| Formula | Method | Remark | Mass per unit volume [g/cc] |
|---|---|---|---|
| glassy silicon tungsten calcium oxynitride (Si0.85W0.12Ca0.03O0.643N0.965) | ML-r²SCAN+rVV10 | a learned potential made the glass | 3.7 |
| non-crystalline Ag0.83Ga0.17 | ML-r²SCAN+rVV10 | a learned potential made the glass | 8.5 |
| amorphous Al46Na32P15Si7 oxide | ML-r²SCAN+rVV10 | a learned potential made the glass | 2.6 |
| glassy Si0.51Al0.18Y0.17B0.14O1.76 | ML-r²SCAN+rVV10 | a learned potential made the glass | 2.9 |
| glassy hafnium silicon oxynitride (Hf0.81Si0.19O0.781N0.813) | ML-r²SCAN+rVV10 | a learned potential made the glass | 8.9 |
| amorphous Al50Mo34Si16 oxide | ML-r²SCAN+rVV10 | a learned potential made the glass | 3.8 |
| glassy Mg0.6Li0.22B0.18O0.98 | ML-r²SCAN+rVV10 | a learned potential made the glass | 2.7 |
| non-crystalline Co0.87P0.09Cu0.04 | ML-r2SCAN | a learned potential made the glass | 8.6 |
| non-crystalline Fe0.4Ta0.33B0.27 | ML-r2SCAN | a learned potential made the glass | 11.7 |
| amorphous Al56Ti44 oxynitride with 50% N | ML-r²SCAN+rVV10 | a learned potential made the glass | 3.6 |
| glassy Zr0.74Nb0.22Ti0.04O2.11 | ML-r²SCAN+rVV10 | a learned potential made the glass | 5.3 |
| glassy Si0.48Te0.44Hf0.08 | ML-r²SCAN+rVV10 | a learned potential made the glass | 4.5 |
| non-crystalline Ta0.49B0.26Zr0.25 | ML-r2SCAN | a learned potential made the glass | 11.6 |
| amorphous Fe69B19Ta6Zr6 | ML-r2SCAN | a learned potential made the glass | 8.2 |
| glassy Se0.34Co0.32Te0.25Ge0.09 | ML-r²SCAN+rVV10 | a learned potential made the glass | 5.7 |
| non-crystalline Ta0.55B0.31Nb0.14 | ML-r2SCAN | a learned potential made the glass | 13.3 |
| non-crystalline Ti0.37Ni0.29Al0.21P0.13 | ML-r2SCAN | a learned potential made the glass | 5.3 |
| amorphous Y42Ti30Ta28 oxide | ML-r²SCAN+rVV10 | a learned potential made the glass | 5.9 |
| amorphous Al66Pb29Si5 oxide | ML-r²SCAN+rVV10 | a learned potential made the glass | 5.0 |
| glassy Ag0.42As0.33Se0.25 | ML-r²SCAN+rVV10 | a learned potential made the glass | 6.7 |
| glassy Y0.59Sc0.27Zr0.11Hf0.03O1.57 | ML-r²SCAN+rVV10 | a learned potential made the glass | 5.0 |
| amorphous B25Sb23Si52 | ML-r²SCAN+rVV10 | a learned potential made the glass | 4.4 |
| amorphous Hf55Al40Ta5 oxide | ML-r²SCAN+rVV10 | a learned potential made the glass | 7.4 |
| glassy Si0.55Zn0.28Se0.13Sb0.04 | ML-r²SCAN+rVV10 | a learned potential made the glass | 4.1 |
| glassy La0.62Hf0.38O1.69 | ML-r²SCAN+rVV10 | a learned potential made the glass | 7.3 |
| glassy Si0.64Ta0.36O2.18 | ML-r²SCAN+rVV10 | a learned potential made the glass | 4.2 |
| amorphous Nb65Pt35 oxide | ML-r²SCAN+rVV10 | a learned potential made the glass | 5.3 |
| glassy hafnium aluminum yttrium oxynitride (Hf0.45Al0.44Y0.11O0.119N1.071) | ML-r²SCAN+rVV10 | a learned potential made the glass | 7.0 |
| amorphous As25Sn6S69 | ML-r²SCAN+rVV10 | a learned potential made the glass | 3.0 |
| glassy Si0.61B0.25P0.08Li0.06O1.82 | ML-r²SCAN+rVV10 | a learned potential made the glass | 2.2 |
| amorphous Al71Si24Zn5 oxide | ML-r²SCAN+rVV10 | a learned potential made the glass | 3.0 |
| non-crystalline Fe0.47B0.37Co0.16 | ML-r2SCAN | a learned potential made the glass | 7.2 |